# Approximate values from a learned model for materials that may not exist (not calculations)

Within ML-r2SCAN, CaTh2SbN4F11 (space group Cmm2) is found to have an electronic permittivity of 2.4.

orthorhombic Tm3AlCd3O9 (space group Pnnm) was studied in ML-HSE06, where its electronic permittivity equals 3.7.